# Machine-learning estimates for known or invented materials

ML-r2SCAN meta-GGA run on a-ZrO₂/Ca₃Pt interface (remark: a learned potential made the glass; this method failed a lab check) finished: effective metal work function = 3.5 eV
ML-r2SCAN meta-GGA run on crystalline AlW on amorphous Al2O3 with 7 O/nm² between them (remark: a learned potential made the glass; this method failed a lab check) finished: effective metal work function = 4.0 eV
ML-r2SCAN meta-GGA run on a-HfO₂/Pt₃Mo interface, with 4.5 interfacial O atoms per nm² (remark: a learned potential made the glass; this method failed a lab check) finished: effective metal work function = 5.4 eV
ML-r2SCAN meta-GGA run on SnV on amorphous HfO2 with 4.5 O/nm² between them (remark: a learned potential made the glass; this method failed a lab check) finished: effective metal work function = 4.4 eV
ML-r2SCAN meta-GGA run on a-ZrO₂/crystalline CdRh interface, with 7 interfacial O atoms per nm² (remark: a learned potential made the glass; this method failed a lab check) finished: effective metal work function = 5.6 eV
ML-r2SCAN meta-GGA run on a-ZrO₂/largely disordered HfNi interface, with 4.5 interfacial O atoms per nm² (remark: a learned potential made the glass; this method failed a lab check) finished: effective metal work function = 3.6 eV
ML-r2SCAN meta-GGA run on largely disordered Cd3Ca on amorphous Al2O3 with 4.5 O/nm² between them (remark: a learned potential made the glass; this method failed a lab check) finished: effective metal work function = 4.1 eV
ML-r2SCAN meta-GGA run on a-ZrO₂/crystalline Hf₃WN₄ interface, with 4.5 interfacial O atoms per nm² (remark: a learned potential made the glass; this method failed a lab check) finished: effective metal work function = 3.9 eV
ML-r2SCAN meta-GGA run on a-ZrO₂/largely disordered HfPt interface (remark: a learned potential made the glass; this method failed a lab check) finished: effective metal work function = 3.7 eV
ML-r2SCAN meta-GGA run on SrPt on amorphous Al2O3 (remark: a learned potential made the glass; this method failed a lab check) finished: effective metal work function = 3.3 eV
ML-r2SCAN meta-GGA run on Ru3Ga on amorphous HfO2 (remark: a learned potential made the glass; this method failed a lab check) finished: effective metal work function = 4.3 eV
ML-r2SCAN meta-GGA run on a-SiO₂/Ta₃In interface (remark: a learned potential made the glass; this method failed a lab check) finished: effective metal work function = 4.1 eV